ML-DFT (r2SCAN) gives a neutral vacancy on the In sublattice in In₃Co₂Ti₃ (space group P6̄2m) (In-rich limit) an energy of formation of 2.0 eV.

ML-RPBE gives the (0001) face of Co₃Tb₂Ge (space group R3̄m) a DFT-RPBE adsorption energy E_ads of H of -0.6 eV.

ML-DFT (r2SCAN) gives the AlN (0001)/Pt₂Ge interface an interface energy of 1.6 J m-2.

ML-r2SCAN and HSE06 predicts that Co₂Ba₂OSe₂H₂ (space group I4/mmm) has a static dielectric constant ε0 of 13.

ML-DFT (r2SCAN) predicts that RhCsTeO₆ (space group P312) has an effective hole mass of 5 mₑ.

an ML model of a learned potential predicts that amorphous Si54La28Ta18 oxynitride with 10% N has a specific mass of 4.7 g/cm³.

ML-DFT (r2SCAN) gives ordered Ba₀.₅Sr₀.₅La₂O₄ (space group Pmc2₁) a ΔHf of -3.4 eV atom⁻¹.

ML-r2SCAN+rVV10 gives amorphous silicon yttrium aluminum oxide (Y/(Si+Y+Al) = 0.42, Al/(Si+Y+Al) = 0.09) (remark: a learned potential made the glass) a Young's modulus (Y) of 93 GPa.

ML-r2SCAN+rVV10 with HSE06 band edges gives monolayer PtTe2 on Pd(111) (remark: this method failed a lab check) an Ec − EF at the interface of 1.0 eV.

ML-DFT (r2SCAN) gives LiNiSn (space group P-62m) an estimated band-gap energy of 0.0 eV.

an ML model of a dielectric-dependent hybrid+SOC predicts that the BaHfₓTi₁₋ₓO₃ (x = 0.5)/AgTaO₃ interface grown on BiScO₃(001) (remark: this method failed a lab check) has a barrier height for holes going from BaHf₀.₅Ti₀.₅O₃ to AgTaO₃ of -0.6 eV.

ML-DFT (r2SCAN) gives the (100) surface of RePdOsB6 (space group Ama2) a surface energy σ of 2.4 J m-2.

ML-r2SCAN+rVV10 predicts that GePO₃F (space group P2₁/c) (absolute temperature 300 K) has an isotope-pure lattice thermal conductivity (LTC) of 1.9 W/(m·K).

ML-r2SCAN+rVV10 with HSE06 band edges gives the NdRhO₃ (100)/AlF₃ (011̄2) heterojunction (remark: 4f levels left out) a barrier height for holes going from NdRhO₃ to AlF₃ of 4.6 eV.

ML-r2SCAN+rVV10 predicts that amorphous Ta–Sb–Te–Se (17 at.% Ta, 8 at.% Sb, 12 at.% Te and 63 at.% Se) (remark: a learned potential made the glass) has a Young's modulus (Y) of 24 GPa.

ML-r2SCAN+rVV10 predicts that C₁₈H₁₁N₃O₂ (space group P1) has an effective hole mass of 7 mₑ.